{"formula": "Zr8SiGe7O32", "sg": "Cmm2", "case": "Cl on O's site, in the growth that favours it most", "xc": "ML-r2SCAN with HSE06 band edges", "remark": "further charges may be stable", "defect formation energy at mid-gap [eV]": 2.25}
{"formula": "melt-quenched amorphous Hf-La-Si-O (cation ratio Hf:La:Si = 55:25:20)", "xc": "ML-r2SCAN with HSE06's shift", "remark": "a learned potential made the glass; this method failed a lab check", "estimated optical gap E_opt from Tauc extrapolation [eV]": 5.73}